Learned estimates of DFT results for real and hypothetical materials:

formula; symmetry; theory; bulk modulus [GPa]
Be2Na4K2O5; P42/mnm; ML-r2SCAN; 58